Properties predicted by machine learning:

Ta2Co in contact with BeTe(001) | ML-r2SCAN | interface energy: 1.27 J/m2
Bi in contact with InGaP2(110) | ML-r2SCAN | interface energy: 0.57 J/m2